# Machine-learning estimates for possibly hypothetical materials (not first-principles results)

formula & space group & theory & Ranganathan–Ostoja-Starzewski anisotropy index \\
\hline
LuMn6Ge6 & P6/mmm & ML-r2SCAN & 0.112 \\
Fe8 Ga6 O43 P9 & P1 & ML-r2SCAN & 0.36 \\
Rh1 Ru1 Zr4 & P4/mmm & ML-r2SCAN & 0.221 \\
Al1 Ni6 V1 & P4/mmm & ML-r²SCAN+rVV10 & 0.66 \\